Surrogate-model predictions

crystal	space group	system	functional	remark	result
monoclinic HfO2	P21/c	single Na atom replacing Hf adjacent to a vacancy on the Hf sublattice	estimated HSE06	shallow levels aren't counted	transition level above valence band (0/-1) 0.98 eV
HfZrO4	Pc	nearest-neighbour pair of one Re atom in place of a host Hf atom and Al substituting for Hf, an ordered alloy	ML-HSE06	shallow levels aren't counted	energy of the -5/-6 transition above the valence band top 5.58 eV
wurtzite AlN	-	complex of C on the N site and a La atom occupying an Al site	estimated HSE06	shallow levels aren't counted	transition level above valence band (+4/+3) 0.42 eV
bixbyite In2O3	Ia-3	Ba_In substitutional defect in the first coordination shell of N substituting for O	surrogate HSE06	shallow levels aren't counted	ε(+3/+2) referenced to the valence band edge 1.27 eV
BN	F-43m	Re on B's site next to interstitial F	ML-estimated HSE06	shallow levels aren't counted	+1/0 level relative to the VBM 3.29 eV
Si2N2O	Cmc21	S occupying one N site immediately neighbouring substitutional Na on the Si site	ML-predicted HSE06	shallow levels aren't counted	energy of the -1/-2 transition above the valence band top 2.63 eV
zinc-blende ZnS	F-43m	Fe_i interstitial beside a vacancy on the zinc site	ML-HSE06	shallow levels aren't counted	thermodynamic charge transition level (0/-1) from the valence band 1.74 eV
wurtzite GaN	-	Fe on Ga's site next to interstitial Cl	ML-predicted HSE06	shallow levels aren't counted	energy of the 0/-1 transition above the valence band top 2.78 eV